Estimates from a network trained on simulations (not calculations)

crystal, symmetry, method, result
Ca3GaMn3O3(InO3)4, Pm, ML-r2SCAN+U, distance to the next valence band of its spin 0.198 eV
Hf21Zr3Ni4As7P, No. 189, ML-r²SCAN, bulk over shear modulus 1.81